ML estimates for real and hypothetical materials (not calculations):

ML-r²SCAN run on Ru3In electrode on amorphous Al2O3 (remark: a learned potential made the glass; this method failed a lab check) finished: effective metal work function = 4.23 eV
ML-r²SCAN run on largely disordered Ti3Ba on amorphous Al2O3 with 7 O/nm² between them (remark: a learned potential made the glass; this method failed a lab check) finished: effective metal work function = 2.99 eV
ML-r²SCAN run on AgTa electrode on amorphous Al2O3 (remark: a learned potential made the glass; this method failed a lab check) finished: effective metal work function = 3.92 eV
ML-r²SCAN run on AuTi on amorphous Al2O3 with 7 O/nm² between them (remark: a learned potential made the glass; this method failed a lab check) finished: effective metal work function = 4.56 eV